Calculated results with some random noise added

Compound & Space group & Case & Functional & Remark & Result \\
\hline
corundum Al₂O₃ & R-3c, no. 167 & diffusion of interstitial Ar, net charge 0 & approximate r²SCAN & The lowest form's or the saddle's largest moves, in the smaller cell and then in HSE06, add up to over 0.8 Å, so HSE06's value is less sure & ΔEm for migration in the (0 0 1) plane 1.78 eV \\
bixbyite Sc₂O₃ & Ia-3, no. 206 & Sc-vacancy-assisted migration of Sc-site Mg, net charge -4 & approximate r²SCAN & The guest and the vacancy have formal charges of one sign, so they may repel, and be kept together only by the definition & Em (3D) 2.35 eV \\
AlAs & - & diffusion of interstitial Sn, net charge 0 & approximate r²SCAN & - & Em (3D) 0.62 eV \\
GaN & - & diffusion of interstitial Mo, doubly positive, unpaired electrons: 2 & approximate HSE06 & - & ΔEm for migration in the (0 0 1) plane 1.74 eV \\
zinc-blende BAs & F-43m, no. 216 & B-vacancy-assisted migration of B-site Al, triply negative & approximate HSE06 & The r2SCAN search in 216 sites also met a path whose top is at only about 3.4 eV & Em (3D) 4.08 eV \\
MgO & - & diffusion of interstitial Hf, net charge +4 & approximate r²SCAN & 1 of the search's elastic bands or relaxations gave no result, which could hide a lower path; r2SCAN's barrier changed by +1.18 eV from the smaller supercell to the larger, so it may not be converged in the cell's size; In r2SCAN another form that isn't compact lies up to 0.4 eV below the one that the barrier counts from & Em (3D) 3.34 eV \\
ordered zinc-blende SiGe & F-43m, no. 216 & diffusion of interstitial Au, singly negative & approximate r²SCAN & - & Em (3D) 0.92 eV \\
fluorite-type CaF₂ & Fm-3m, no. 225 & diffusion of interstitial As, singly negative & approximate HSE06 & - & ΔEm for migration in the (1 1 1) plane 0.34 eV \\